The numbers that follow are not calculations or measurements: all are machine-learned estimates of what the specified method would give. Some random noise has been added.

The ML-estimated r2SCAN meta-GGA best-site segregation energy for the ErS/Si (111) heterointerface hosting a single aluminum interstitial (remark: an idealized interface) is -2.58 eV.
ML-estimated r2SCAN meta-GGA | substitutional sulfur on the Ge site at the buried interface of TiAl3-covered Ge (100) (remark: an idealized interface) | segregation energy per atom (most stable interface position minus a position inside the semiconductor) | about -2.1 eV
Next is indium occupying one Si site at the junction of Sn (white tin) and Si (110) (remark: an idealized interface), where ML-estimated r2SCAN meta-GGA puts the segregation energy (best interface site versus semiconductor bulk, negative values favour pile-up) at -0.9 eV.
Next is boron occupying one Si site at the Si (111) face beneath a layer of TiB2 (remark: an idealized interface), where ML-estimated r2SCAN meta-GGA puts the interface segregation energy at about -0.6 eV.
